Approximate values from a learned model for known or invented materials

## interface of β-Al0.75Ga1.25O3 with β-Al1.25In0.25Ga0.5O3, coherently strained to (010)-oriented β-In0.25Ga1.75O3
an ML model of a dielectric-dependent hybrid + spin-orbit coupling results
remark: this method failed a lab check
valence band offset E_v(β-Al0.75Ga1.25O3) − E_v(β-Al1.25In0.25Ga0.5O3): 0.2 eV

## interface of β-Al1.25In0.5Ga0.25O3 with β-Al0.75In0.5Ga0.75O3, coherently strained to (010)-oriented β-Al1.5In0.5O3
an ML model of a dielectric-dependent hybrid + spin-orbit coupling results
remark: this method failed a lab check
valence band offset E_v(β-Al1.25In0.5Ga0.25O3) − E_v(β-Al0.75In0.5Ga0.75O3): -0.2 eV

## interface of β-AlGaO3 with β-AlIn0.5Ga0.5O3, coherently strained to (010)-oriented β-Al0.25Ga1.75O3
an ML model of a dielectric-dependent hybrid + spin-orbit coupling results
remark: this method failed a lab check
valence band offset E_v(β-AlGaO3) − E_v(β-AlIn0.5Ga0.5O3): 0.0 eV

## β-Al0.5In0.25Ga1.25O3/β-AlIn0.25Ga0.75O3 on β-Al0.25In0.25Ga1.5O3(−201)
an ML model of a dielectric-dependent hybrid + spin-orbit coupling results
remark: this method failed a lab check
valence band offset E_v(β-Al0.5In0.25Ga1.25O3) − E_v(β-AlIn0.25Ga0.75O3): 0.2 eV

## interface of AgTa0.25Nb0.75O3 with LaScO3, coherently strained to (001)-oriented LaScO3
an ML model of a dielectric-dependent hybrid + spin-orbit coupling results
remark: this method failed a lab check
valence band offset E_v(AgTa0.25Nb0.75O3) − E_v(LaScO3): 0.8 eV

## interface of β-Al1.25Ga0.75O3 with β-In0.25Ga1.75O3, coherently strained to (−201)-oriented β-Al0.5Ga1.5O3
an ML model of a dielectric-dependent hybrid + spin-orbit coupling results
remark: this method failed a lab check
valence band offset E_v(β-Al1.25Ga0.75O3) − E_v(β-In0.25Ga1.75O3): -0.5 eV

## Ba0.5Pb0.5Hf0.5Ti0.5O3/Ba0.5Pb0.5ZrO3 on BaZrO3(001)
an ML model of a dielectric-dependent hybrid + spin-orbit coupling results
remark: this method failed a lab check
valence band offset E_v(Ba0.5Pb0.5Hf0.5Ti0.5O3) − E_v(Ba0.5Pb0.5ZrO3): 0.1 eV

## interface of PbHf0.25Ti0.75O3 with Ba0.5Ca0.5ZrO3, coherently strained to (001)-oriented BiScO3
an ML model of a dielectric-dependent hybrid + spin-orbit coupling results
remark: this method failed a lab check
valence band offset E_v(PbHf0.25Ti0.75O3) − E_v(Ba0.5Ca0.5ZrO3): 1.4 eV

## β-Al1.25In0.25Ga0.5O3/β-Al0.5In0.25Ga1.25O3 on β-Al0.5Ga1.5O3(001)
an ML model of a dielectric-dependent hybrid + spin-orbit coupling results
remark: this method failed a lab check
valence band offset E_v(β-Al1.25In0.25Ga0.5O3) − E_v(β-Al0.5In0.25Ga1.25O3): -0.3 eV

## interface of β-In0.25Ga1.75O3 with β-AlIn0.5Ga0.5O3, coherently strained to (−201)-oriented β-Al0.75Ga1.25O3
an ML model of a dielectric-dependent hybrid + spin-orbit coupling results
remark: this method failed a lab check
valence band offset E_v(β-In0.25Ga1.75O3) − E_v(β-AlIn0.5Ga0.5O3): -0.1 eV

## interface of β-Al0.25In0.5Ga1.25O3 with β-Ga2O3, coherently strained to (001)-oriented β-Ga2O3
an ML model of a dielectric-dependent hybrid + spin-orbit coupling results
remark: this method failed a lab check
valence band offset E_v(β-Al0.25In0.5Ga1.25O3) − E_v(β-Ga2O3): 0.2 eV

## interface of BaTiO3 with Ba0.5Sr0.5TiO3, coherently strained to (001)-oriented Y0.5Bi0.5Sc0.75Lu0.25O3
an ML model of a dielectric-dependent hybrid + spin-orbit coupling results
remark: this method failed a lab check
valence band offset E_v(BaTiO3) − E_v(Ba0.5Sr0.5TiO3): 0.0 eV

## interface of NaNb0.5Sb0.5O3 with KTa0.25Nb0.75O3, coherently strained to (001)-oriented NaTa0.5Sb0.5O3
an ML model of a dielectric-dependent hybrid + spin-orbit coupling results
remark: this method failed a lab check
valence band offset E_v(NaNb0.5Sb0.5O3) − E_v(KTa0.25Nb0.75O3): -0.5 eV

## interface of β-Ga2O3 with β-AlIn0.25Ga0.75O3, coherently strained to (−201)-oriented β-In0.25Ga1.75O3
an ML model of a dielectric-dependent hybrid + spin-orbit coupling results
remark: this method failed a lab check
valence band offset E_v(β-Ga2O3) − E_v(β-AlIn0.25Ga0.75O3): 0.1 eV

## interface of K0.5Na0.5TaO3 with PbSnO3, coherently strained to (001)-oriented BaSn0.5Ge0.5O3
an ML model of a dielectric-dependent hybrid + spin-orbit coupling results
remark: this method failed a lab check
valence band offset E_v(K0.5Na0.5TaO3) − E_v(PbSnO3): -0.5 eV

## interface of Ba0.5Pb0.5TiO3 with SrSnO3, coherently strained to (001)-oriented PrScO3
an ML model of a dielectric-dependent hybrid + spin-orbit coupling results
remark: this method failed a lab check
valence band offset E_v(Ba0.5Pb0.5TiO3) − E_v(SrSnO3): 1.5 eV